Output of a DFT surrogate (not calculations):

When amorphous SiO0.8N0.8/Ge is calculated with ML-r2SCAN with hybrid band edges (remark: a learned potential made the glass; this method failed a lab check), the conduction band offset (Si1O0.8N0.8 minus Ge) is 3.46 eV. When cubic TiC(100)/orthorhombic AlGaN2(110) [wurtzite (10-10)], fit 2 is calculated with ML-r2SCAN+rVV10 with HSE06 band edges (remark: this method failed a lab check), the Ec − EF at the interface is 2.11 eV. When amorphous zinc silicon indium oxide (Zn0.79Si0.11In0.1O1.16) is calculated with ML-r2SCAN+rVV10 (remark: a learned potential made the glass), the mass density ρm is 5.31 g cm⁻³. We ran ML-DFT-HSE06 on amorphous silicon aluminum titanium oxide (Al/(Si+Al+Ti) = 0.33, Ti/(Si+Al+Ti) = 0.13) (remark: a learned potential made the glass) and found that its estimated gap with tail states is 4.48 eV.